Machine-learning estimates for known or invented materials:

We ran ML-r²SCAN on a-La–Lu–O–N (23.2 at.% La, 19 at.% Lu, 46.8 at.% O and 11 at.% N) (remark: a learned potential made the glass) and found that its static dielectric constant ε_0 is 22.3. When KTi2I12N9 (space group P-1) is calculated with ML-r²SCAN+rVV10, without spin-orbit coupling, over all directions, the effective mass of electrons is 3.2 m₀. When Ba2Pd4ZnGa3 (space group P-4m2) is calculated with ML-r²SCAN, the estimated E_g is 0.00 eV. When gallium niobate (space group Cmc21) is calculated with ML-r²SCANh (remark: without LO-TO splitting), the highest phonon wavenumber at q = 0 (without LO–TO splitting) is 898 cm⁻¹. When a Cd (0001)/rutile-structured RuO2 (101) stack is calculated with ML-r²SCAN+rVV10 (remark: this method failed a lab check), the work of interfacial separation per unit area is 1.25 J/m². When In0.1875Ga0.8125Sb/In0.3125Al0.6875As on AlAs0.25Sb0.75(001) is calculated with ML-HSE06+SOC (remark: this method failed a lab check), the barrier height for holes going from In0.1875Ga0.8125Sb to In0.3125Al0.6875As is 0.92 eV. We ran ML-r²SCAN, from the Fermi surface on Cu5BiP (space group P4/mmm) and found that its ⟨ħω_p⟩ is 5.43 eV. We ran ML-r²SCAN on a-SiO2/(Rb,Mg)O_x/a-HfO2 (Rb:Mg = 75:25 in the interlayer) (remark: a learned potential made the glass; this method failed a lab check; the HfO2 is largely crystalline) and found that its threshold voltage shift is -1.785 V. When MnAl4 (space group Cmcm) is calculated with ML-r²SCAN, the E_f is -0.12 eV/atom. We ran ML-r²SCAN on a (3 3 1)-oriented surface of Co2HfGe (space group Fm-3m) and found that its electron work function is 4.13 eV. We ran ML-r²SCAN on a neutral missing Sn atom in Ba2Sn (space group Pnma) (Sn-rich growth conditions) and found that its ΔE_f is 2.72 eV. When Ba6Ga2PdAg (space group R3) is calculated with ML-r²SCAN, the ħω_p is 1.51 eV. We ran ML-r²SCAN with hybrid band edges on a film of a-Ra0.7Si0.3O1.3 on 4H-SiC (remark: a learned potential made the glass; this method failed a lab check) and found that its conduction band discontinuity (barrier for electrons) is 0.60 eV. When the (110) surface of KNa3Ti4O8 (space group Pmmn) is calculated with ML-r²SCAN, the specific surface energy is 0.76 J/m². When the dilute limit of Ge doping in tungsten (space group Pm-3n) is calculated with ML-r²SCAN, the E_sol relative to the pure solute element is 0.83 eV. We ran ML-r²SCAN+rVV10 on a (0001)-oriented surface of Pd2Al (space group P-3m1) and found that its specific surface energy is 1.71 J/m². We ran ML-r²SCAN on the TiTe–O-terminated diamond (001) interface and found that its interfacial energy σ is -5.07 J/m². When K4AgAu (space group I422) is calculated with ML-r²SCAN, the K_0 is 11.4 GPa. When ScBiTe3 (space group R3m) is calculated with ML-optB88-vdW, the E_f is -0.75 eV/atom. When a-GeSbTeSe (atomic ratio Ge:Sb:Te:Se = 17:12:54:17) is calculated with ML-r²SCAN+D3 (remark: a learned potential made the glass), the E_form is -0.01 eV/atom. When Zn on Ga's site in Ga2AlSb3 (space group I-4m2) (in the growth that favours it most) is calculated with ML-r²SCAN+rVV10 with HSE06 band edges (remark: further charges may be stable), the defect formation enthalpy with the Fermi energy at midgap is -0.16 eV. We ran ML-r²SCAN on the (331) surface of Ti3Mn3Zn2SnPt2Rh (space group F-43m) and found that its specific surface energy is 1.75 J/m². We ran an ML model of a dielectric-dependent hybrid+SOC on the BiScO3/LaInO3 heterojunction grown on BiScO3(001) (remark: this method failed a lab check) and found that its barrier height for holes going from BiScO3 to LaInO3 is 0.65 eV. When Cs2ZnHgTe3S (space group R3m) is calculated with ML-r²SCAN, the G-modulus is 8.8 GPa. We ran ML-r²SCAN+rVV10 on bilayer FeI2 (remark: this method failed a lab check) and found that its separation work is 0.216 J/m². We ran ML-r²SCAN+U on CuRuAsO4 (space group C2/c) and found that its estimated E_g is 0.31 eV. When F incorporated on the O sublattice in lithium metagermanate (space group Cmc21) is calculated with ML-r²SCAN with HSE06 band edges (remark: further charges may be stable), the (0/-) CTL above the VBM is 4.16 eV. We ran ML-r²SCAN+rVV10 on a (0 1 0)-oriented surface of CdSbSi (space group C2) and found that its specific surface energy is 0.69 J/m². We ran ML-r²SCAN on a solid solution of hydrogen in aluminum at a temperature of 900 K and found that its segregation free energy at grain boundaries (ΔF_seg) is -0.18 eV. We ran ML-r²SCAN, from the Fermi surface on Li2Ni2Ge (space group Immm) and found that its ⟨ħω_p⟩ is 5.55 eV. We ran ML-r²SCAN+rVV10 on a film of hexagonal Ru (10-11) on cubic Rb2Te (110) (remark: this method failed a lab check) and found that its interface separation energy is 1.22 J/m². When ScAgPdIn (space group F-43m) is calculated with ML-r²SCAN, the K_0 is 113 GPa.